# Estimates from a network trained on simulations for known or invented materials (not simulated directly)

When C11H9F3InS (space group P-1) is calculated with ML-r²SCAN+rVV10, the hole eff. mass is 5.0 m_e. We ran ML-r²SCAN on Br3 H6 La3 O9 Rh2 (space group P21/m, #11) and found that its hole eff. mass is 4.3 m_e. We ran ML-r²SCAN+U on Fe1 In1 O5 Pt1 (space group P1, #1) and found that its hole eff. mass is 3.13 m_e. We ran ML-r²SCAN+rVV10 on C5H8O5Ca (space group P21/c, #14) and found that its hole eff. mass is 7.6 m_e. When K2Mn(TeO4)F3 (space group P21/c) is calculated with ML-r²SCAN+U, the hole eff. mass is 9.0 m_e. When Al7 La24 O48 Rh1 (space group Cm, #8) is calculated with ML-r²SCAN, the hole eff. mass is 26.5 m_e. When Br8 Ce1 In1 Pb2 (space group P2/m, #10) is calculated with ML-r²SCAN+rVV10, the hole eff. mass is 5.4 m_e. When SnI4 (space group I41/a) is calculated with ML-r²SCAN, the hole eff. mass is 2.80 m_e. When Ba2 C6 Ca1 N6 O6 (space group R-3, #148) is calculated with ML-r²SCAN, the hole eff. mass is 9.4 m_e. We ran ML-r²SCAN on B8 Nd2 O15 (space group P2/c, #13) and found that its hole eff. mass is 6.4 m_e. We ran ML-r²SCAN+U+rVV10 on CaZnCl4 (space group P2/m) and found that its hole eff. mass is 2.45 m_e. When K2U3SnO12 (space group R-3m) is calculated with ML-r²SCAN, the hole eff. mass is 2.82 m_e. We ran ML-r²SCAN+U+rVV10 on Br5 Rb2 Ru1 (space group I4mm, #107) and found that its hole eff. mass is 3.3 m_e. When Ce1 Cs2 Cu2 F14 Rb2 (space group P-1, #2) is calculated with ML-r²SCAN, the hole eff. mass is 30.0 m_e. When B2 In1 O6 Y1 (space group R-3, #148) is calculated with ML-r²SCAN+rVV10, the hole eff. mass is 2.27 m_e. We ran ML-r²SCAN on F6 Ga1 Li1 Zn1 (space group P42nm, #102) and found that its hole eff. mass is 3.20 m_e. When Ag2 Ga1 La1 Se4 (space group C2/m, #12) is calculated with ML-r²SCAN, the hole eff. mass is 0.52 m_e. We ran ML-r²SCAN+rVV10 on B4 O27 Sb2 Si9 (space group P-42m, #111) and found that its hole eff. mass is 5.5 m_e. When Ca1 Cl12 Cs3 Rb1 Sr3 (space group Cmcm, #63) is calculated with ML-r²SCAN+rVV10, the hole eff. mass is 6.7 m_e. We ran ML-r²SCAN, averaged at 300 K, over all directions on Bi3 Ga5 O12 (space group Ia-3d, #230) and found that its average hole effective mass is 3.16 m_e. When F4 Rb1 Tl1 (space group Pbcm, #57) is calculated with ML-r²SCAN, the hole eff. mass is 6.4 m_e. We ran ML-r²SCAN+rVV10 on C4H10BN3 (space group P21/c, #14) and found that its hole eff. mass is 6.1 m_e. When Cs2 O1 S1 Se2 Y2 (space group P63mc, #186) is calculated with ML-r²SCAN, the hole eff. mass is 1.18 m_e. When Hf7 O16 Si1 (space group P-1, #2) is calculated with ML-r²SCAN, the hole eff. mass is 4.0 m_e.